Machine-learning estimates, not calculations

formula & space group & system & functional & result \\
\hline
polar orthorhombic HfO2 & - & tellurium replacing an oxygen atom beside an As_O substitution & surrogate HSE06 & pair binding energy for a Fermi level at the host's own trapped hole's level -4.33 eV \\
SiC & P63mc & Nb hopping via vacancies, 4H, on C's site, paired with a vacancy of C, charge -1 & ML-r2SCAN & kinetic barrier to long-range diffusion 4.34 eV \\